compound; space group; case; method; phonon thermal diffusivity [mm²/s]
Cd3SeTe2; Fdd2; at 300 K; ML-r2SCAN+rVV10; 1.95